Q: What does ML-r2SCAN and r2SCAN+rVV10 give for AgAlSnSe4 (#82)?
A: The electronic permittivity is 6.97.

Q: What does ML-DFT-r2SCAN give for CdSc2Se4 (#227)?
A: The electronic permittivity by r2SCAN is 7.66.

Task: estimate the ML-DFT-HSE06 result for Al7O5F11 (#5).
Answer: electronic permittivity 2.27

Task: estimate the ML-DFT-HSE06 result for BaCr3(P2O7)2 (#2).
Answer: electronic permittivity 2.84